ML estimates for real and hypothetical materials.

Task: estimate the ML-r2SCAN+rVV10 result for Sb(0001) on RuO2(110) (rutile structure) (remark: this method failed a lab check).
Answer: work of separation 1.2 J/m²